# Neural-network predictions for known or invented materials

With ML-PBEsol, we obtain for the (101) face of ScCr2Al4 intermetallic (I4/mmm, no. 139) a work function of 4.48 eV.
With ML-r2SCAN, we obtain for Ta3Nb4Zr4 intermetallic (C2/m, no. 12) a plasma frequency of 4.23 eV.